# Learned estimates of DFT results for materials that may not exist (not calculations)

With ML-DFT (r2SCAN), we obtain for Rh₂Pt₃Zn₃ (Imma) a plasma frequency of 4.56 eV.

With ML-DFT (r2SCAN), we obtain for PdGe₂ (P4/mmm) a phonon-limited resistivity at 300 K of 22.0 μΩ cm.

With ML-r2SCAN+rVV10, we obtain for the (221) facet of Mo₃Cu (Pm3̄n) a work function of 4.31 eV.

With ML-hybrid DFT (HSE06), we obtain for KZr₂TiF₁₁ (C2/m) an electronic permittivity of 2.29.

Calculations on the (101) facet of NpPu₄O₁₀ (I4/m) with ML-DFT (r2SCAN) yield a surface energy of 1.10 J/m².

Calculations on CdGa₂Se₄ (C222₁) with ML-r2SCAN+rVV10 yield a formation energy of -0.72 eV per atom.

Calculations on glassy C₂₉B₂₂N₂₃H₂₆ (2.396 g/cc) with ML-r2SCAN+rVV10 (remark: a learned potential made the glass) yield a Young's modulus of 265 GPa.

With ML-r2SCAN+rVV10, we obtain for single-layer BiOI contacted by Cd(101̄0) a unrelaxed work of separation of 0.30 J/m².

Calculations on the (0001) facet of Sc₂PdB₃C₃Ge (R3) with ML-DFT (r2SCAN) yield a surface energy of 1.35 J/m².

With ML-DFT (r2SCAN), we obtain for Zn3AuInO5 (P3m1) a bulk modulus of 147 GPa.

With ML-r2SCAN with HSE06 band edges, we obtain for Al on Zn's site in ZnSiO3 (R-3) (in the growth that favours it most) (remark: further charges may be stable) a formation energy with Fermi level in mid gap of 0.00 eV.

Calculations on the Si₀.₀₉₃₇₅Ge₀.₉₀₆₂₅/Si₀.₂₅Ge₀.₇₅ heterojunction on Ge(110) with ML-HSE06+SOC (remark: this method failed a lab check) yield an electron barrier from the first layer into the second of -0.01 eV.

Calculations on Ba₂SnO₃ (C2) with ML-hybrid DFT (HSE06) yield an electronic permittivity of 4.17.

Calculations on chlorine substituting for sulfur in Hg₃ZnS₄ (P4̄3m) with ML-hybrid DFT (HSE06) (remark: further charges may be stable) yield a transition level above valence band (+1/0) of 1.01 eV.

Calculations on amorphous Si76Y24 oxide with an ML model of a learned potential yield a density of 2.88 g/cm³.

With ML-r2SCAN+rVV10, we obtain for Cs₂Mg₃Se₄ (Ibam) (temperature: 300) a mean lattice thermal conductivity with one isotope of each element at 300 K by the Boltzmann equation in r2SCAN of 1.23 W/(m K).